Estimates, from a fitted model

# ML-estimated bandgap [eV]; ML-estimated formation enthalpy [eV per atom]; ML-estimated bulk modulus [GPa]; ML-estimated thermal conductivity [W/(m K)]; ML-estimated melting point T_m [kelvins]
K2Si2Zn3S8: 3.81 -1.14 29.2 1.44 1140
La5As2S9Cl2.99Br0.01: 2.89 -1.87 47.8 1.07 1339
MgAlCr2FeTe7: 0.31 -0.48 43.6 1.05 1123
Bi2Se2.76S0.24: 0.48 -0.29 40.8 0.77 958
Sm10S14O: 2.61 -2.46 85 1.38 1884
AlGaSe3: 2.65 -0.99 41.8 1.38 1239
LiNd2TaO6: 4.58 -3.39 113 2.18 2122
Cd0.51Ga0.8Sb0.49Te0.2: 0.63 -0.20 47.5 2.04 813
Li1.7Cu0.3S: 3.53 -1.33 46.4 2.63 1277
potassium metagermanate: 4.83 -2.08 47.4 2.52 1267
Pb0.67Co0.33S: 0.94 -0.49 41.7 0.94 1111
BaPrAgTe3: 1.46 -1.43 36.6 0.80 1426
Rb2Cu(SeO3)2: 2.76 -1.35 28.2 1.59 875
KFe(SeO3)2: 2.62 -1.36 36.7 2.28 936
Cs2SBr6: 2.19 -1.01 13.5 0.56 811
LiMgP0.8V0.2O4: 3.88 -2.80 93 3.39 1418
BaCa4Au2O8: 2.48 -2.30 103 2.31 1856
Cs0.85Rb0.15Cl: 7.93 -2.29 17.9 0.64 880
CsHf0.27W1.73O6: 3.44 -2.42 71 1.55 1353
P4/nmm HoBiTeSeS: 0.32 -1.13 43.6 0.77 1361
Ca2.7Gd1.3Bi3: 0.23 -1.02 42.7 1.70 1634
Fddd In2SnS4: 1.59 -0.64 49.3 1.03 1092
Al0.84Y0.16N: 4.69 -1.64 174 4.71 2284
Rb4CoBr6: 3.40 -1.66 14.3 0.68 766
Ba0.75Sr2.25SbN: 1.17 -1.06 42.9 1.33 1539
Bi10Se14O: 0.43 -0.33 45.4 0.75 943
P2MoSe6: 1.35 -0.34 26.3 4.65 938
SmPr(PO4)2: 7.25 -3.36 126 2.94 1742
Eu2Si2ZnS6O: 2.60 -1.74 53 1.43 1404
MgNa2W2GeS8: 1.89 -0.95 37.2 1.63 1114
Cu2Zn0.99Mn0.01O4: 1.38 -0.95 126 6.1 1267
NaCo(Te2O5)2: 3.01 -1.27 43.5 1.16 967